At the ML-r2SCAN+rVV10 level, the (110) facet of tetragonal CsSnF3 in No. 127 (from the bulk band edges) shows a conduction band minimum below the vacuum level of 1.63 eV. At the ML-DFT (r2SCAN) level, the (010) facet of triclinic Na4Bi2O5 in No. 2 (from the bulk band edges) shows a conduction band minimum below the vacuum level of 1.49 eV.